# Surrogate-model predictions for known or invented materials (not first-principles results)

## CeBaSiF10 (P1, No. 1)
ML-r2SCAN results
hole polaron coupling constant (Froehlich alpha): 17.3

## dolomite-type CaSnB2O6
ML-r2SCAN+U shifted to the HSE06 gap results
RI (long-wavelength limit): 1.73

## CsNpS2 (P63/mmc)
ML-r2SCAN+rVV10 results
gap to the next-higher conduction band in the same spin channel: 0.17 eV

## SnAgGd3S7 (R3, No. 146)
ML-r2SCAN results
polaron binding energy Ep (holes): 57 meV

## CoMnP6 (C2/m, No. 12)
ML-r2SCAN results
total magnetic moment per atom: 0.172 μB/atom

## Zn4Cu2Mg (R3, No. 146)
ML-r2SCAN results
imaginary part of the interband dielectric function at 0.5 eV: 80

## CuAu(101)/nickel monosilicide (011)
ML-r2SCAN+rVV10 results
remark: this method failed a lab check
equilibrium wetting angle θeq: 28 °

## Ir2Ag7Sc21 (Cmmm, No. 65)
ML-r2SCAN results
mean sound velocity vm: 2.80 km/s

## La3Pd20Si6 (Fm-3m)
ML-r2SCAN results
E_coh (SOC): 5.02 eV/atom

## InNb4Zr3 (P4/mmm, No. 123)
ML-r2SCAN results
633 nm reflectance: 61.0 %

## Rb2NaCrCl6 (Fm-3m)
ML-r2SCAN+U+rVV10 results
mean atomic volume: 25.6 Å³/atom

## Al6Ag2La (P4/mmm, No. 123)
ML-r2SCAN results
plasma frequency along the direction where it is highest: 6.14 eV